# Learned estimates of DFT results for possibly hypothetical materials (not calculations)

When N_S in wurtz-stannite Ag2CdSnS4 is calculated with ML-HSE06 (remark: further charges may be stable), the transition level above valence band (0/-1) is 0.72 eV.
We ran ML-HSE06 on Mn_Hf in Ba2 Hf1 O6 Ti1 (P4mm, No. 99) (remark: further charges may be stable) and found that its transition level above valence band (0/-1) is 1.66 eV.
We ran ML-r²SCAN+rVV10 with HSE06 band edges on Li_Cd in Cd7 Mg1 Te8 (F-43m, No. 216) (remark: further charges may be stable) and found that its transition level above valence band (0/-1) is 0.07 eV.
We ran ML-r²SCAN with HSE06 band edges on C on N's site in Ca3VN3 (Cmcm) (remark: further charges may be stable) and found that its transition level above valence band (0/-1) is 0.85 eV.
When S vacancy in LiS2O3 (Cc) is calculated with ML-r²SCAN with HSE06 band edges (remark: further charges may be stable), the transition level above valence band (0/-1) is 3.46 eV.
When S on Ge's site in Ag2BeGeS4 (I-4) is calculated with ML-r²SCAN with HSE06 band edges (remark: further charges may be stable), the transition level above valence band (0/-1) is 1.47 eV.
When Li_Hg in Ga4 Hg1 P4 Se1 (R3m, No. 160) is calculated with ML-r²SCAN with HSE06 band edges (remark: further charges may be stable), the transition level above valence band (0/-1) is 0.03 eV.
When Nd_Sr in Al7 Nd1 O18 Sr6 (R-3, No. 148) is calculated with ML-r²SCAN with HSE06 band edges (remark: further charges may be stable; 4f levels left out), the transition level above valence band (0/-1) is 5.44 eV.
We ran ML-r²SCAN with HSE06 band edges on Pt on As's site in ZnSiAsP (P212121) (remark: further charges may be stable) and found that its transition level above valence band (0/-1) is 0.88 eV.
When N_Te in Cu2 Ge2 Se3 Te1 (C2, No. 5) is calculated with ML-r²SCAN with HSE06 band edges (remark: further charges may be stable), the transition level above valence band (0/-1) is 0.00 eV.
When Mg on Al's site in Ag2Al2TeS3 (C2) is calculated with ML-r²SCAN+rVV10 with HSE06 band edges (remark: further charges may be stable), the transition level above valence band (0/-1) is 0.36 eV.
When v_Tm in S3 Tm2 (Cmce, No. 64) is calculated with ML-r²SCAN+rVV10 with HSE06 band edges (remark: further charges may be stable; 4f levels left out), the transition level above valence band (0/-1) is 0.50 eV.
We ran ML-HSE06 on Ta vacancy in TlPb2Ta3O10 (P4/mmm) (remark: further charges may be stable) and found that its transition level above valence band (0/-1) is 0.40 eV.
When v_F in C1 F1 Fr3 O3 (R-3c, No. 167) is calculated with ML-DD-RSH-CAM (remark: further charges may be stable), the transition level above valence band (0/-1) is 7.03 eV.
We ran ML-r²SCAN+rVV10 with HSE06 band edges on N_Te in Cd2 Mg1 Te3 (Cc, No. 9) (remark: further charges may be stable) and found that its transition level above valence band (0/-1) is 0.12 eV.
We ran ML-HSE06 on N on Bi's site in CaMg2Bi2 (P-3m1) (remark: further charges may be stable) and found that its transition level above valence band (0/-1) is 0.99 eV.
We ran ML-r²SCAN with HSE06 band edges on Si_As in As3 Li5 Mg1 Zn1 (P3m1, No. 156) (remark: further charges may be stable) and found that its transition level above valence band (0/-1) is 0.15 eV.
When Ni_Mn in Mn2 N2 O1 (Cmc21, No. 36) is calculated with ML-r²SCAN with HSE06 band edges (remark: further charges may be stable), the transition level above valence band (0/-1) is 1.17 eV.
We ran ML-r²SCAN with HSE06 band edges on Ge_N in Ge2 N2 O1 (Cmc21, No. 36) (remark: further charges may be stable) and found that its transition level above valence band (0/-1) is 2.73 eV.
We ran ML-r²SCAN with HSE06 band edges on N_S in tetragonal PtS (remark: further charges may be stable) and found that its transition level above valence band (0/-1) is 0.42 eV.
When Sb_i in Li2 Sb2 Th1 (P-3m1, No. 164) is calculated with ML-DD-RSH-CAM (remark: further charges may be stable), the transition level above valence band (0/-1) is 0.66 eV.
We ran ML-HSE06 on Si on Al's site in Li5AlO4 (Pbca) (remark: further charges may be stable) and found that its transition level above valence band (0/-1) is 6.17 eV.
We ran ML-r²SCAN with HSE06 band edges on Be_B in B1 Cu1 S2 (I-42d, No. 122) (remark: further charges may be stable) and found that its transition level above valence band (0/-1) is 0.17 eV.
We ran ML-HSE06 on Li_Ca in dolomite-type CaSn(BO3)2 (remark: further charges may be stable) and found that its transition level above valence band (0/-1) is 0.85 eV.
When v_S in As1 P1 S4 (P-1, No. 2) is calculated with ML-r²SCAN with HSE06 band edges (remark: further charges may be stable), the transition level above valence band (0/-1) is 2.60 eV.
We ran ML-r²SCAN+rVV10 with HSE06 band edges on P on Cr's site in YCrSe3 (Pnma) (remark: further charges may be stable) and found that its transition level above valence band (0/-1) is 0.82 eV.
We ran ML-r²SCAN with HSE06 band edges on Li on Zn's site in Zn3OS2 (Cc) (remark: further charges may be stable) and found that its transition level above valence band (0/-1) is 0.48 eV.
When interstitial Pt in CaMoO4 (I41/a) is calculated with ML-HSE06 (remark: further charges may be stable), the transition level above valence band (0/-1) is 4.10 eV.
When Na_Al in Al1 Ca1 Mg1 Na1 S4 (Pc, No. 7) is calculated with ML-HSE06 (remark: further charges may be stable), the transition level above valence band (0/-1) is 1.19 eV.
When Nb on Th's site in ThOSe (P4/nmm) is calculated with ML-r²SCAN with HSE06 band edges (remark: further charges may be stable), the transition level above valence band (0/-1) is 1.21 eV.
When F_i in Cd4 F6 O1 (P42/nmc, No. 137) is calculated with ML-r²SCAN with HSE06 band edges (remark: further charges may be stable), the transition level above valence band (0/-1) is 1.49 eV.
When Co_Zr in Mg4 N4 Zr1 (P-1, No. 2) is calculated with ML-r²SCAN with HSE06 band edges (remark: further charges may be stable), the transition level above valence band (0/-1) is 1.67 eV.